Estimates, from a fitted model

For each compound: ML-estimated bandgap [eV]; ML-estimated bulk modulus [gigapascals]
Sr10Hf2Ni3Mo3O26 | 2.3, 141
Mo0.97V0.03S2 | 1.8, 54
Sr3As1.27P0.73 | 1.3, 40.4
Al0.48Rh0.292Ga1.168In0.06O3 | 3.2, 207
Cs2Ni3S4 | 1.4, 24.8
Br2O3F7 | 4.1, 10.6
Gd3MoO6F3 | 3.4, 117
Na2Zn(SiSe3)2 | 3.0, 25.3